These calculated values have been blurred a little, so none is exact.

With the approximate DFT-HSE06 functional, the energy relative to the main interface site (in place of Si, in the third atomic layer of Si) for Sn substituting for Ge or Si at the Ge/Si(110) heterointerface (1.59×10¹⁴/cm²) works out to 0.02 eV.
Checked the approximate DFT-r2SCAN unrelaxed work of separation for the crystalline Os3Ta/amorphous HfO2 interface, with 2 O/nm² at the interface (remark: a learned potential made the glass) and got about 2.79 J/m².
Using approximate DFT-HSE06, we find that the segregation energy (from the interior of Si) for Cl as an interstitial at the interface of Si0.5Ge0.5 on Si(110) (1.19×10¹⁴ per cm²) (remark: the alloy is an ordered stand-in) is about -0.1 eV.
With exchange and correlation described by approximate DFT-HSE06, the transition level below conduction band (0/-1) for interstitial C next to interstitial C in diamond cubic Si (Fd-3m) is about 0.34 eV.
If approximate DFT-r2SCAN is used for Pb substituting for Ge at the interface between GaAs and the Ge(110) substrate (1.46×10¹⁴/cm²), the resulting shift of the band offsets (GaAs less Ge) is about 0.05 eV.
According to approximate DFT-HSE06, the migration barrier (in all three dimensions) for He(i) migration in ZnTe (F-43m, zinc-blende, q = 0) equals 1.2 eV.
